Surrogate-model predictions

Task: estimate the surrogate r2SCAN+rVV10 result for Fe3Al(100) [Fm-3m]/SrZrO3(100) [Pm-3m] (remark: this method failed a lab check: work of separation).
Answer: interface separation energy 2.27 J m-2

Task: estimate the surrogate r2SCAN+rVV10 result for C2/c Li3TaO4(001) on F-43m AlSb(100).
Answer: interface separation energy 1.23 J m-2